Values estimated by a neural network for materials that may not exist:

V2Ge2Se3 (I213, #199) by ML-r²SCAN+rVV10 → formation energy from the elements -0.48 eV atom⁻¹
C9H18N4O6 (P1, #1) by ML-r²SCAN+rVV10 → formation energy from the elements -0.49 eV atom⁻¹
Zn3Sn2GeTe6 (P-3m1, #164) by ML-HSE06+D3 → formation energy from the elements -0.28 eV atom⁻¹
GaCuNi3Ag3Pt2O12 (P4/nmm, #129) by ML-r²SCAN+U → formation energy from the elements -0.88 eV atom⁻¹
Y2Cu2Sn (Cmmm, #65) by ML-r2SCAN → formation energy from the elements -0.49 eV atom⁻¹
MgFeAgAl (F-43m) by ML-r2SCAN → formation energy from the elements 0.02 eV atom⁻¹
Sc4MgHf2 (R-3m) by ML-r2SCAN → formation energy from the elements 0.05 eV atom⁻¹
Sc2GeS5 (Pmm2, #25) by ML-r²SCAN+rVV10 → formation energy from the elements -1.50 eV atom⁻¹